MgSi3As10S14 [P-6m2, #187] was studied in ML-r2SCAN+rVV10 shifted to the HSE06 gap, where its estimated onset above band gap equals 0.346 eV.